Within ML-r2SCAN+rVV10 with HSE06 band edges, 1L-GaS on an AuIn2(111) electrode (remark: this method failed a lab check) is found to have a Schottky barrier height for electrons of 0.60 eV. Within ML-HSE06, K4 Mg1 O12 W3 (space group P-1) is found to have an ε_inf of 2.52. Within ML-r2SCAN, SiO2/HfO2 (amorphous, oxide dipole layer with Lu/Mo = 75/25) (remark: a learned potential made the glass; this method failed a lab check; the HfO2 is largely crystalline) is found to have a threshold-voltage change (ΔV_TH) of -0.153 V. Within ML-r2SCAN, O6 Rb1 Te2 Y1 (space group Pnma) is found to have a valence-band hole effective mass of 1.73 m0.